compound; symmetry; case; theory; remark; result
monoclinic strontium zinc oxide SrZn₃O₄; Cm, No. 8; Zn self-interstitial; ML-r2SCAN with HSE06 band edges; further charges may be stable; transition level above valence band (+1/0) 2.8 eV
monoclinic thallium sodium protactinium telluride Tl₂NaPaTe₄; P2/m, No. 10; at 300 K; ML-r2SCAN+rVV10; -; isotopically pure lattice thermal conductivity 0.7 W/(m K)